Surrogate-model predictions

{"formula": "K₃OI(110) [Pm3̄m]/SnTe(100) [Fm3̄m] junction", "xc": "ML-predicted r²SCAN+rVV10", "work of separation [J/m²]": 0.28}
{"formula": "Cd(0001)/Sr₂TiO₄(001) stack", "xc": "ML-predicted r²SCAN+rVV10", "remark": "this method failed a lab check: a work of adhesion's change between two substrates", "work of separation [J/m²]": 0.64}
{"formula": "Cmcm ZrSi2(001) on Fd-3m LaRh2(110)", "xc": "ML-predicted r²SCAN+rVV10", "work of separation [J/m²]": 3.87}
{"formula": "BeTe(110) [F4̄3m]/RbSmS₂(0001) [R3̄m] junction", "xc": "ML-predicted r²SCAN+rVV10", "work of separation [J/m²]": 0.15}
{"formula": "Cmcm CrB(010) on I4/mcm KInTe2(100)", "xc": "ML-predicted r²SCAN+rVV10", "remark": "this method failed a lab check: work of separation", "work of separation [J/m²]": 1.84}
{"formula": "W(110)/LaOCl(001) stack", "xc": "ML-predicted r²SCAN+rVV10", "remark": "this method failed a lab check: a work of adhesion's change between two substrates", "work of separation [J/m²]": 0.65}
{"formula": "C2/m CuAl(10-1) on Pm-3m ScRh3(100)", "xc": "ML-predicted r²SCAN+rVV10", "work of separation [J/m²]": 4.82}
{"formula": "Sb₂Te(0001) [P3̄m1]/MoO₂(101) [P4₂/mnm] junction", "xc": "ML-predicted r²SCAN+rVV10", "work of separation [J/m²]": 0.75}
{"formula": "Fd-3m LaRh2(111) on Pm-3m TmTl(111)", "xc": "ML-predicted r²SCAN+rVV10", "work of separation [J/m²]": 2.95}
{"formula": "ThN(100) [Fm3̄m]/NbSb₂(101̄) [C2/m] junction", "xc": "ML-predicted r²SCAN+rVV10", "work of separation [J/m²]": 1.74}
{"formula": "NbB₂(0001) [P6/mmm]/MnIr(112) [P4/mmm] junction", "xc": "ML-predicted r²SCAN+rVV10", "work of separation [J/m²]": 4.77}
{"formula": "Al(100) [Fm3̄m]/BaMgF₄(010) [Cmc2₁] junction", "xc": "ML-predicted r²SCAN+rVV10", "remark": "this method failed a lab check: work of separation", "work of separation [J/m²]": 0.29}
{"formula": "Pm-3m TiIr3(100) on I4/m XeIF7(001)", "xc": "ML-predicted r²SCAN+rVV10", "remark": "this method failed a lab check: work of separation", "work of separation [J/m²]": 0.71}
{"formula": "Ir(110) [Fm3̄m]/LaBr₃(101̄0) [P6₃/m] junction", "xc": "ML-predicted r²SCAN+rVV10", "remark": "this method failed a lab check: work of separation", "work of separation [J/m²]": 0.81}
{"formula": "Cmcm YSi(111) on Fd-3m Ge(110)", "xc": "ML-predicted r²SCAN+rVV10", "remark": "this method failed a lab check: work of separation", "work of separation [J/m²]": 1.96}
{"formula": "ThNi₂(0001) [P6/mmm]/Ti₅Al₂C₃(0001) [R3̄m] junction", "xc": "ML-predicted r²SCAN+rVV10", "work of separation [J/m²]": 4.74}
{"formula": "HfSi₂(001) [Cmcm]/Ni₂Ge(100) [Pnma] junction", "xc": "ML-predicted r²SCAN+rVV10", "work of separation [J/m²]": 3.23}
{"formula": "Cu(111) on SiO2(100) (rutile structure)", "xc": "ML-predicted r²SCAN+rVV10", "remark": "this method failed a lab check: a work of adhesion's change between two substrates", "work of separation [J/m²]": 0.41}
{"formula": "CsPbCl₃(100) [Pm3̄m]/GaAs(100) [F4̄3m] junction", "xc": "ML-predicted r²SCAN+rVV10", "work of separation [J/m²]": 0.65}
{"formula": "TiGa₃(112) [I4/mmm]/W(110) [Im3̄m] junction", "xc": "ML-predicted r²SCAN+rVV10", "work of separation [J/m²]": 4.11}
{"formula": "CuAl₂(110) [I4/mcm]/TaB(111) [Cmcm] junction", "xc": "ML-predicted r²SCAN+rVV10", "work of separation [J/m²]": 3.48}
{"formula": "Mg(101̄0) [P6₃/mmc]/TmTl(110) [Pm3̄m] junction", "xc": "ML-predicted r²SCAN+rVV10", "work of separation [J/m²]": 1.57}
{"formula": "Ar(100) [Fm3̄m]/AgInTe₂(110) [I4̄2d] junction", "xc": "ML-predicted r²SCAN+rVV10", "work of separation [J/m²]": 0.14}
{"formula": "Cu₂CdGeSe₄(001) [I4̄2m]/InGaO₃(112̄0) [P6₃/mmc] junction", "xc": "ML-predicted r²SCAN+rVV10", "work of separation [J/m²]": 0.75}